1. C16H40As2Co2Te6 (#2): ML-HSE06 predicted band gap 2.15 eV
2. CsH3As4O12 (#1): ML-HSE06 predicted band gap 5.16 eV
3. CaSrBe4N4 (#127): ML-HSE06 predicted band gap 3.15 eV
4. Cs3Y2Br9 (#148): ML-HSE06 predicted band gap 5.22 eV
5. VZnF6 (#163): ML-HSE06 predicted band gap 3.34 eV
6. CaZnF6 (#225): ML-HSE06 predicted band gap 0.07 eV
7. CaIn2TiN4 (#166): ML-HSE06 predicted band gap 1.87 eV
8. MgTa2S6 (#12): ML-HSE06 predicted band gap 1.21 eV
9. RhGa3 (#136): ML-HSE06 predicted band gap 0.00 eV
10. Na3Ag2IrF12 (#65): ML-HSE06 predicted band gap 1.49 eV
11. Y2ZnS4 (Pnma): ML-GW (G0W0 from r2SCAN) predicted band gap 4.03 eV
12. In3GaP4 (#121): ML-HSE06 predicted band gap 1.66 eV
13. Al4SnS4 (#186): ML-HSE06 predicted band gap 2.19 eV
14. Co3Ni3Cu (#8): ML-HSE06 predicted band gap 0.00 eV
15. C6H20CuPbO16 (#2): ML-HSE06 predicted band gap 4.34 eV
16. Na3K3MgBr8 (#166): ML-HSE06 predicted band gap 5.39 eV
17. HgScAlHfO6 (#5): ML-DD-RSH-CAM with spin-orbit coupling predicted band gap 4.77 eV
18. KCuSe3 (P-1): ML-HSE06 predicted band gap 1.17 eV
19. LiCe2FeN4 (P21/m): ML-HSE06 predicted band gap 1.85 eV
20. ZnSb4(NH3)6S7 (#2): ML-HSE06+D3 predicted band gap 2.70 eV
21. Cu2HgSnSe3S (#8): ML-HSE06+D3 predicted band gap 0.47 eV
22. Mg13AlCu2Pt2Rh10 (Pmmn): ML-HSE06 predicted band gap 0.00 eV
23. Cu6CoGeTe8 (#216): ML-HSE06 predicted band gap 0.00 eV
24. Li7Cd2PO6 (#191): ML-HSE06 predicted band gap 1.32 eV